| Compound | Symmetry | Case | Theory | Remark | Result |
|---|---|---|---|---|---|
| Al1 Cu6 Zn2 | No. 12 | - | ML-r2SCAN | - | atomization energy per atom 3.41 eV/atom |
| Ca3(BO3)As | P63/mmc | - | ML-r2SCAN | - | lattice vibrational free energy at 200 K 57.3 meV per atom |
| Ta2B(211) deposited on ThP(100), lattice match 2 | - | - | ML-r2SCAN+rVV10 | - | contact potential difference Φ(Ta2B) − Φ(ThP) 1.89 eV |
| Ge/SiGe (12.5% Ge) heterojunction on a (110) GaAs substrate | - | - | ML-HSE06 + spin-orbit coupling | - | estimated band gap of Ge 0.69 eV |
| CuInS2(110) grown on MgSe2(100) | - | - | ML-r2SCAN+rVV10 with HSE06 band edges | - | CBO (CuInS2 relative to MgSe2) -1.07 eV |
| Mg3 O6 W1 | No. 206 | - | ML-r2SCAN | - | atomic volume 10.8 Å3/atom |
| Ca5Sr | Cmmm | - | ML-r2SCAN | probably metallic, and in good metals electrons carry most of the heat | minimal lattice thermal conductivity (k_min) 0.360 W m⁻¹ K⁻¹ |
| In3 Ni3 Ta10 Ti4 Zr3 | No. 123 | - | ML-r2SCAN | - | interband part of Im ε(ω) at a photon energy of 1.25 eV 37.4 |
| Ba1 Mg3 O12 Ti4 | No. 204 | - | ML-r2SCAN | - | bulk modulus 207 GPa |
| Ba2 Sr7 | No. 162 | - | ML-r2SCAN | - | rms band velocity at the Fermi level 2.64 ×10⁵ m/s |
| Au1 In1 S2 Se1 | No. 11 | at 300 K | ML-r2SCAN+rVV10 | - | thermal diffusivity α (lattice only) 2.45 mm²/s |
| Cr1 Nb1 V1 | No. 74 | - | ML-r2SCAN | - | T_vis of a 10 nm film 10.0 % |